At the ML-HSE06 level, the (101) surface plane of Ca1 F4 Mn1 in I4/mcm (from the bulk band edges) shows an IP of 6.98 eV.
At the ML-r2SCAN level, Mo4 Nd2 O15 in P2_1/c shows a static dielectric constant ε_0 of 9.7.
At the ML-HSE06 level, SrAg2TeSe4 in Imma shows an estimated band gap of 0.00 eV.
According to ML-r2SCAN, amorphous SiO2/HfO2 with an oxide layer of 75% Sr and 25% Ce (remark: a learned potential made the glass; this method failed a lab check; the HfO2 is largely crystalline) has a gate threshold voltage shift of -0.912 V.
According to ML-r2SCAN+rVV10 with HSE06 band edges, a NiAl(110) contact to 1L-PdSe2 (remark: this method failed a lab check) has a Schottky barrier height for electrons of 1.02 eV.
According to ML-r2SCAN+rVV10, the (010) surface plane of C26H36N2O6P2 in P-1 (from the bulk band edges) has an IP of 5.52 eV.
According to ML-r2SCAN, La10ZrNiSnGe4 in I-43m has a ħω_p of 1.32 eV.
According to ML-HSE06 + SOC, Si1−xGex (x = 0.90625)/Al0.75Ga0.25As0.8125P0.1875, pseudomorphic on InP(001) (remark: this method failed a lab check) has a CBM of Al0.75Ga0.25As0.8125P0.1875 relative to Si0.09375Ge0.90625 of 0.31 eV.